Machine-learning estimates, not calculations

compound	system	theory	result
wurtzite GaN	interstitial Cl in the first coordination shell of a vacant N site	ML-predicted HSE06	neutral binding energy 2.76 eV
ferroelectric orthorhombic HfO2	nearest-neighbour configuration of the Ta-on-Hf substitution and W at a site normally held by Hf	surrogate HSE06	binding energy for E_F pinned at the host's own trapped hole's level -0.03 eV